Here, RbCuS₄ has an ML-estimated thermal conductivity κ of 0.82 W/(m K).

Room-temperature ML-estimated total thermal conductivity of BaY2S3.84Se0.16 (Pnma): 0.456 W/m·K